Note: every value here is a machine-learned estimate of the named method's result; none was calculated or measured. Some random noise has been added.

Result for C on the Ge sublattice at the interface that Ge(001) forms with Re (hcp) (remark: an idealized interface), ML-predicted r2SCAN level, segregation energy per atom (most stable interface position minus a position inside the semiconductor): about -1.44 eV.
For an interstitial Al atom at the interface between Cr and SiGe(110) (remark: an idealized interface), the ML-predicted r2SCAN dopant segregation energy (best interface site relative to the semiconductor interior, negative if the interface is preferred) is about -2.6 eV.
With the ML-predicted r2SCAN functional, the segregation energy (best interface site versus semiconductor bulk, negative values favour pile-up) for substitutional N on the Si site at the interface between amorphous Hf0.7Al0.3O1.59N0.18 and SiGe(001) (remark: an idealized interface; a learned potential made the glass) works out to -1.2 eV.
Checked the ML-predicted r2SCAN interface segregation energy (lowest-energy interface site minus semiconductor bulk site) for an interstitial Cr atom at the interface between LaC2 and Si(001) (remark: an idealized interface) and got -1.31 eV.
Result for the CoSi2/Si(111) heterointerface hosting the Zn-on-Si substitution (remark: an idealized interface), ML-predicted r2SCAN level, interfacial segregation energy (energy at the preferred interface site, taking the semiconductor interior as zero): -1.50 eV.
ML-predicted r2SCAN predicts the segregation energy (best interface site versus semiconductor bulk, negative values favour pile-up) for a substitutional Mg atom at the Li/Si(111) interface (remark: an idealized interface) to be -1.7 eV.
The predicted segregation energy for Zn substituting for Ge placed at the Gd3Si5 (AlB2 type with ordered vacancies)-on-Ge(111) interface (remark: an idealized interface), using ML-predicted r2SCAN, is -0.9 eV.
If ML-predicted r2SCAN is used for one F atom in an interstitial position at the interface that Si(110) forms with V (remark: an idealized interface), the resulting interfacial dopant segregation energy is -1.4 eV.
The ML-predicted r2SCAN data give the interface segregation energy (referenced to the dopant inside the semiconductor, negative if the best interface site attracts it) for the Mo3Si/Si(110) heterointerface hosting the H_i defect (remark: an idealized interface) as -1.1 eV.
